formula & space group & method & plasma frequency [eV] \\
\hline
Mo3FePtN & P213 & ML-DFT (r2SCAN) & 1.59 \\
Al₆HfPd₂Sr & P4/mmm, no. 123 & ML-DFT (r2SCAN) & 4.29 \\
Fe₁₀V₂Y & Immm, no. 71 & ML-DFT (r2SCAN) & 2.90 \\
Hf5Al3C & Pc & ML-DFT (r2SCAN) & 2.59 \\
Zr3Co8V & R3m & ML-DFT (r2SCAN) & 2.31 \\
CaLaPtRh & Amm2, no. 38 & ML-DFT (r2SCAN) & 1.66 \\
Ir2Cu3Sc4 & R-3m & ML-DFT (r2SCAN) & 3.72 \\
Ga₂IrZn & I4̄3m, no. 217 & ML-DFT (r2SCAN) & 3.47 \\
MgPd2Si & Fm-3m & ML-DFT (r2SCAN) & 7.57 \\
Cu₃La₂Mg₆Ta₆Zn₅ & Pmma, no. 51 & ML-DFT (r2SCAN) & 2.62 \\
Ir₅Li₅Zr & Cmcm, no. 63 & ML-DFT (r2SCAN) & 4.68 \\
HfO₇Sr₂Ta₃ & I4mm, no. 107 & ML-DFT (r2SCAN) & 2.90 \\